Properties predicted by machine learning for real and hypothetical materials.

We ran ML-DFT-r2SCAN on La3Pt2V2Si4 in Immm and found that its least unscreened plasma energy over polarisations is 1.5 eV.
When Nb6PdC4 in Cmcm is calculated with ML-DFT-r2SCAN, the least unscreened plasma energy over polarisations is 2.2 eV.